This document contains no calculations or measurements, only machine-learned estimates of what each named method would give. Some random noise has been added.

Property: neutral complex binding energy; system: vanadium occupying one Ge site as a nearest neighbour of one F atom in an interstitial position in SiGe (F-43m); estimated HSE06 value: about 2.04 eV.
Estimated HSE06 predicts the defect binding energy (pair and separate parts all uncharged, positive means bound) for the nearest-neighbour pair of substitutional Au on the Si site and an interstitial Co atom in SiGe, ordered as zinc blende (the real alloy is random) to be about 1.55 eV.
When SiGe with a single Sc atom replacing Ge sitting right next to Br at a site normally held by Ge is treated with estimated HSE06, the defect-pair binding energy (all species neutral, positive for attraction) is 1.2 eV.
This section concerns S occupying one Si site sitting between the HfNi2Si2 film and the Si(111) surface (remark: an idealized interface), whose best-site segregation energy (interface minus semiconductor interior) in estimated r2SCAN is -2.1 eV.
